Estimated by a model fitted to DFT

At the estimated r2SCAN level, Y_C bound to a nearest-neighbour C vacancy, q = -2 in 4H-SiC shows a migration barrier of 4.66 eV. According to ML-HSE06, Br at a site normally held by O next to one Se atom in place of a host O atom in HfO2 (Pca21) (remark: shallow levels aren't counted) has a E(-2/-3) − E_VBM of 5.87 eV. According to surrogate HSE06, the Mg_Si substitutional defect with As substituting for Si as its nearest neighbour in silicon (remark: shallow levels aren't counted) has a ε(+1/0) above the valence band maximum of 0.16 eV. According to ML-predicted HSE06, Al on Ge's site next to interstitial Na in diamond-cubic Ge has a binding energy associated with Al_Ge(-1) + Na_i(+1) → Al_Ge–Na_i(0) of 0.38 eV.